{"compound": "Ge2IF3", "space_group": "P212121, #19", "method": "ML-r2SCAN+rVV10", "bulk modulus [GPa]": 12.3}
{"compound": "EuAcF5", "space_group": "Ia-3, #206", "method": "ML-r²SCAN", "bulk modulus [GPa]": 78}
{"compound": "Ba3Ca3As4P2", "space_group": "P-31m, #162", "method": "ML-r2SCAN+rVV10", "bulk modulus [GPa]": 43.1}
{"compound": "Zr2CoV", "space_group": "P21/m, #11", "method": "ML-r²SCAN", "bulk modulus [GPa]": 108}
{"compound": "CrMoN2", "space_group": "P-3m1, #164", "method": "ML-r²SCAN", "bulk modulus [GPa]": 294}
{"compound": "Ti2HfBi", "space_group": "P42/mmc, #131", "method": "ML-r2SCAN+rVV10", "bulk modulus [GPa]": 112}
{"compound": "Ag3Cd2In3Se8", "space_group": "P-4, #81", "method": "ML-r2SCAN+rVV10", "bulk modulus [GPa]": 54}
{"compound": "HfPtRhCu", "space_group": "Pmmm, #47", "method": "ML-r²SCAN", "bulk modulus [GPa]": 215}
{"compound": "IrPtSi", "space_group": "P4/nmm", "method": "ML-r²SCAN", "bulk modulus [GPa]": 259}
{"compound": "K2RhMgB6C6", "space_group": "R3", "method": "ML-r²SCAN", "bulk modulus [GPa]": 128}
{"compound": "PrFe3Ge2", "space_group": "P63/mmc, #194", "method": "ML-r²SCAN", "bulk modulus [GPa]": 105}
{"compound": "SeCaN2", "space_group": "P-6m2, #187", "method": "ML-r2SCAN+rVV10", "bulk modulus [GPa]": 56}
{"compound": "Pd6Au5Sn", "space_group": "Immm, #71", "method": "ML-r²SCAN", "bulk modulus [GPa]": 164}
{"compound": "Sc6V3Si2B9Pd", "space_group": "I212121, #24", "method": "ML-r²SCAN", "bulk modulus [GPa]": 168}
{"compound": "K2VO2S", "space_group": "Cmcm, #63", "method": "ML-r2SCAN+rVV10", "bulk modulus [GPa]": 46.4}
{"compound": "La6Mg6Sc3Ag", "space_group": "Cmcm", "method": "ML-r²SCAN", "bulk modulus [GPa]": 37.4}